Machine-learning estimates, not calculations

## orthorhombic Si2N2O (disilicon dinitride oxide) in No. 36, v_N-Li_i complex
ML-DFT-HSE06 results
remark: shallow levels aren't counted
trap level E_t − E_v (-2/-1): 5.98 eV

## GeO2 in P3121, Se migration by the vacancy mechanism, α-quartz, on O's site, paired with a vacancy of O, charge 0
ML-estimated DFT-r2SCAN results
migration barrier: 3.47 eV

## bixbyite diindium trioxide, F_O-Re_In complex
ML-predicted DFT-HSE06 results
binding energy of the complex for neutral pair from neutral constituents (isolated defects minus complex): -0.26 eV

## tetragonal strontium titanium trioxide, Cl interstitial migration, q = +3
ML-predicted DFT-r2SCAN results
migration barrier: 1.52 eV

## zinc-blende SiGe in F-43m, S on Ge's site next to Sb on Si's site, an ordered alloy
ML-estimated DFT-HSE06 results
remark: shallow levels aren't counted
trap level E_t − E_v (0/+1): 1.04 eV

## bixbyite scandium sesquioxide, Mn interstitial migration, q = 0
estimated DFT-r2SCAN results
migration barrier: 0.98 eV

## wurtzite gallium mononitride, vacancy-assisted diffusion of substitutional W on Ga sites, q = -3
surrogate DFT-r2SCAN results
migration barrier: 2.53 eV

## β-gallium sesquioxide, F_O-F_i complex
estimated DFT-HSE06 results
binding energy of the complex for F_O (q = +1) + F_i (q = 0) → (F_O-F_i) (q = +1) (isolated defects minus complex): 0.3 eV

## beta-trisilicon tetranitride, Hf_Si-Na_i complex
ML-estimated DFT-HSE06 results
binding energy of the complex for Hf_Si (q = -1) + Na_i (q = -1) → (Hf_Si-Na_i) (q = -2) (isolated defects minus complex): 0.87 eV

## monoclinic InGaZnO4 (indium gallium zinc oxide) in No. 10, Fe_In-Zn_In complex, compositionally ordered alloy
ML-estimated DFT-HSE06 results
remark: shallow levels aren't counted
trap level E_t − E_v (0/+1): 0.34 eV

## 3C-gallium monophosphide, Ge_Ga-Se_P complex
estimated DFT-HSE06 results
remark: shallow levels aren't counted
trap level E_t − E_v (0/+2): 1.92 eV

## monoclinic zirconium(IV) oxide, Li_Zr-Si_O complex
ML-DFT-HSE06 results
binding energy of the complex for Fermi energy at the conduction band edge (isolated defects minus complex): -0.85 eV